Predictions of a model fitted to DFT for materials that may not exist.

formula, space group, case, theory, remark, result
Ag5Pd8PbAu6, P4/mmm, -, ML-DFT (r2SCAN), -, rigidity modulus 35.5 GPa
orthorhombic Sc2Zn, "Cmcm, orthorhombic", -, ML-DFT (r2SCAN), -, ω_p 2.87 eV
Ti2CCl2/BiOI monolayer, -, -, ML-r2SCAN+rVV10, -, unrelaxed work of adhesion 0.23 J/m²
triclinic La2CoSbO8, "P-1, triclinic", -, ML-r2SCAN+U, -, hole effective mass 5.0 m0
hexagonal Mn4SiAlC2, "P-6m2, hexagonal", -, ML-DFT (r2SCAN), -, ω_p 2.65 eV
MnSb2Se4 in bilayer form, -, -, ML-r2SCAN+rVV10, this method failed a lab check, interfacial work of separation 0.307 J/m²
monoclinic Ge2TiBiO3N3, "P21, monoclinic", (101) face, ML-DFT (r2SCAN), -, surface energy per unit area 1.09 J/m²
orthorhombic CuBi3, "Ima2, orthorhombic", -, ML-r2SCAN+rVV10, -, predicted band gap 0.00 eV
Ti in the Cu matrix (T = 500 K), -, -, ML-DFT (r2SCAN), -, grain-boundary segregation free energy ΔG_seg -0.45 eV
Sc2SnSe4, Pnma, Sn on Se's site, ML-r2SCAN with HSE06 band edges, further charges may be stable, (0/-) defect level above the top of the valence band 0.81 eV
orthorhombic IrAsS, "Pnma, orthorhombic", (100) face, ML-DFT (r2SCAN), -, ionization potential 5.37 eV
cubic SrYIr4, "F-43m, cubic", -, ML-DFT (r2SCAN), -, ω_p 3.37 eV
TaSe2I2 in bilayer form, -, -, ML-r2SCAN+rVV10, this method failed a lab check, interfacial work of separation 0.233 J/m²
tetragonal RbAgSnBi2, "I-4m2, tetragonal", -, ML-r2SCAN+rVV10, -, E_form -0.15 eV per atom
tetragonal V2MnNi9, "P4/mmm, tetragonal", -, ML-DFT (r2SCAN), -, predicted band gap 0.00 eV
SmYO3, P3m1, -, ML-DFT (r2SCAN), -, compression modulus 144 GPa
orthorhombic CoGa2Zn, "Cmcm, orthorhombic", (011) face, ML-DFT (r2SCAN), -, work function 4.33 eV
VN(100) deposited on Bi4Si3O12(110), -, -, ML-r2SCAN+rVV10 with HSE06 band edges, this method failed a lab check, Φ_Bn 1.83 eV
NiSi2/ZnO(000-1), -, -, ML-DFT (r2SCAN), -, interfacial energy -1.37 J/m²
Na2TiN2, Ibam, "N migration by the vacancy mechanism, charge: -3, path: the easiest", ML-r2SCAN on a learned potential's paths, -, E_m 1.37 eV
a-Te0.52Si0.23Sb0.17As0.08, -, -, ML-r2SCAN+D3, a learned potential made the glass, predicted bandgap without tail states 1.21 eV
monoclinic Bi4NbO7Cl3, "Cm, monoclinic", -, ML-DFT (r2SCAN), -, ε_s 49.6
"CaHfO3/AgSbO3 heterojunction, coherently strained to (001)-oriented PbTiO3", -, -, an ML model of a dielectric-dependent hybrid + spin-orbit coupling, this method failed a lab check, hole barrier from the first layer into the second layer -0.91 eV
triclinic C32H28Cu2N4O12, "P-1, triclinic", "single C ↔ O site swap, charge: 0", ML-r2SCAN+rVV10, -, site-exchange energy for two neighboring atoms 3.68 eV